ML estimates:

We ran ML-DFT (PBEsol) on CeGa<sub>2</sub> [I4<sub>1</sub>/amd] and found that its ΔH<sub>f</sub> is -0.61 eV/atom.
When Ca<sub>8</sub>Ga<sub>2</sub>Al [Pc] is calculated with ML-r2SCAN meta-GGA, the K<sub>0</sub> is 27.4 GPa.
When AuTa<sub>2</sub>Te<sub>4</sub> [P2<sub>1</sub>/m] is calculated with ML-r²SCAN+rVV10, the ΔH<sub>f</sub> is -0.33 eV/atom.
When β-(Al<sub>0.375</sub>Ga<sub>0.625</sub>)<sub>2</sub>O<sub>3</sub>/β-Al<sub>0.75</sub>In<sub>0.25</sub>GaO<sub>3</sub>, coherently strained to (001)-oriented β-AlGaO<sub>3</sub> is calculated with an ML model of a dielectric-dependent hybrid+SOC (remark: this method failed a lab check), the conduction band offset ΔE<sub>c</sub> (positive if lower in β-Al<sub>0.75</sub>Ga<sub>1.25</sub>O<sub>3</sub>) is -0.29 eV.
We ran ML-r²SCAN+rVV10 with HSE06 band edges on the CsBr(110)/TaON(100) heterointerface and found that its valence band offset ΔE<sub>v</sub> (positive if lower in TaON) is 0.09 eV.
When amorphous Si41La38Al21 oxide is calculated with ML-HSE06 hybrid DFT (remark: a learned potential made the glass), the predicted band gap (tail states included) is 5.66 eV.
When InGaAs (31.25% In)/InGaP (87.5% In), coherently strained to (001)-oriented GaAs<sub>0.875</sub>P<sub>0.125</sub> is calculated with ML-HSE06+SOC (remark: this method failed a lab check), the conduction band offset ΔE<sub>c</sub> (positive if lower in In<sub>0.3125</sub>Ga<sub>0.6875</sub>As) is 0.16 eV.
We ran an ML model of a dielectric-dependent hybrid+SOC on β-Al1.5In0.25Ga0.25O3/β-Al0.75In0.25GaO3 on β-Al1.5In0.25Ga0.25O3(010) (remark: this method failed a lab check) and found that its valence band offset ΔE<sub>v</sub> (positive if lower in β-Al<sub>0.75</sub>In<sub>0.25</sub>GaO<sub>3</sub>) is -0.23 eV.